ML-HSE06 + SOC gives the junction between Al0.5625Ga0.4375As and GaAs0.9375P0.0625, (110) orientation, at the in-plane lattice constant of Ge (remark: this method failed a lab check) a hole barrier from the first layer into the second of -0.3 eV.

ML-HSE06 + SOC gives the junction between In0.1875Al0.8125As and In0.125Al0.6875Ga0.1875As0.875P0.125, (001) orientation, at the in-plane lattice constant of GaAs (remark: this method failed a lab check) a hole barrier from the first layer into the second of 0.0 eV.

ML-HSE06 + SOC gives the junction between GaAs and Ge0.96875Sn0.03125, (001) orientation, at the in-plane lattice constant of GaAs (remark: this method failed a lab check) a hole barrier from the first layer into the second of -0.6 eV.

ML-HSE06 + SOC predicts that the junction between In0.5625Ga0.4375As and GaAs, (001) orientation, at the in-plane lattice constant of InP (remark: this method failed a lab check) has a hole barrier from the first layer into the second of -0.2 eV.

ML-HSE06 + SOC predicts that the junction between Si0.8125Ge0.1875 and Si0.25Ge0.75, (001) orientation, at the in-plane lattice constant of Si0.5Ge0.5 (remark: this method failed a lab check) has a hole barrier from the first layer into the second of -0.4 eV.

ML-HSE06 + SOC gives the junction between GaP0.75Sb0.25 and Al0.6875Ga0.3125As0.75Sb0.25, (001) orientation, at the in-plane lattice constant of GaAs (remark: this method failed a lab check) a hole barrier from the first layer into the second of 0.0 eV.

ML-HSE06 + SOC gives the junction between In0.125Ga0.875As0.6875P0.3125 and In0.0625Ga0.9375As, (001) orientation, at the in-plane lattice constant of GaAs (remark: this method failed a lab check) a hole barrier from the first layer into the second of -0.1 eV.

ML-HSE06 + SOC gives the junction between Hg0.5Zn0.375Mg0.125S and In0.5625Ga0.4375P, (001) orientation, at the in-plane lattice constant of In0.375Ga0.625As (remark: this method failed a lab check) a hole barrier from the first layer into the second of -0.6 eV.